Approximate values from a learned model for known or invented materials.

Compound & Space group & Case & Method & Remark & Result \\
\hline
orthorhombic silver indium selenide (110) surface & - & - & ML-r2SCAN+rVV10 & - & surface energy 0.44 J/m2 \\
CuS3SnY & P2_1/m, #11 & - & ML-r2SCAN & - & electronic permittivity by r2SCAN 8.1 \\
Mg3Al5Cu10 & P4/mmm & - & ML-r2SCAN & - & estimated band gap 0.00 eV \\
WTi in contact with a-HfSiO4 & - & - & ML-r2SCAN & a learned potential made the glass & unrelaxed work of separation 2.71 J/m² \\
Cr4S (112) surface & I4_1/amd, #141 & - & ML-r2SCAN+rVV10 & - & surface energy 1.50 J/m2 \\
Pt8Rh3 (10-11) surface & R-3, #148 & - & ML-RPBE & - & adsorption energy of C by RPBE 1.98 eV \\
CdLa2S4 & Cmcm, #63 & - & ML-r2SCAN+rVV10 & - & shear modulus 17.4 GPa \\
crystalline TaZr in contact with a-SiO2 & - & - & ML-r2SCAN & a learned potential made the glass & unrelaxed work of separation 3.06 J/m² \\
GeNbRh & Pnma, #62 & - & ML-r2SCAN, quasi-harmonic to first order & - & mean linear thermal expansion at 300 K by r2SCAN 7.7 10⁻⁶/K \\
Ba19Ge12Si7 & Pnnm, #58 & - & ML-r2SCAN & - & plasma frequency 0.85 eV \\
CdInPS & I2_12_12_1, #24 & native S interstitial (S_i) & ML-HSE06 & further charges may be stable & transition level above valence band (+1/0) 0.40 eV \\
Ba0.5Ca0.5SnO3/BaGeO3 on SrSnO3(001) & - & - & an ML model of a dielectric-dependent hybrid+SOC & this method failed a lab check & hole barrier from the first layer into the second -0.80 eV \\
Al4FeLiO8 & F-43m, #216 & - & ML-r2SCAN & without LO-TO splitting & top optical phonon 783 cm-1 \\
InNi3Rh5 (11-24) surface & P6_3/mcm, #193 & - & ML-r2SCAN & - & surface energy 1.89 J/m2 \\
PtSi/F-terminated diamond (110) interface & - & - & ML-r2SCAN & - & interface energy -3.42 J/m² \\
bilayer VSnTe3 & - & - & ML-r2SCAN+rVV10 & this method failed a lab check & work of separation 0.318 J/m² \\
Ac8SSe6Si & Cm, #8 & - & ML-r2SCAN & - & bulk modulus 63 GPa \\
Er5Si3 & P6_3/mcm, #193 & - & ML-r2SCAN & without LO-TO splitting & top optical phonon 293 cm-1 \\
Bi2C2Y (001) surface & P4/mbm, #127 & - & ML-r2SCAN & - & work function 3.73 eV \\
BiPt2Sr2 & C2/c, #15 & - & ML-r2SCAN & - & bulk modulus 65 GPa \\
a-B22Fe48Ga13Sc17 & - & - & ML-r2SCAN & a learned potential made the glass; the modulus is about 15% above a fully relaxed glass's & Young's modulus 127 GPa \\
AgScSn (10-10) surface & P6_3mc, #186 & - & ML-r2SCAN+rVV10 & - & surface energy 1.58 J/m2 \\
B4HfTi & Immm, #71 & - & ML-PBEsol & - & bulk modulus 264 GPa \\
Bi3Rh in contact with a-HfSiO4, with 4.5 interfacial O atoms per nm² & - & - & ML-r2SCAN & a learned potential made the glass; this method failed a lab check & effective work function 5.00 eV \\